Learned estimates of DFT results for possibly hypothetical materials:

Task: estimate the ML model of a dielectric-dependent hybrid + SOC result for KTaO3/La0.5Y0.5ScO3 on PbTiO3(001) (remark: this method failed a lab check).
Answer: hole barrier from the first layer into the second -0.19 eV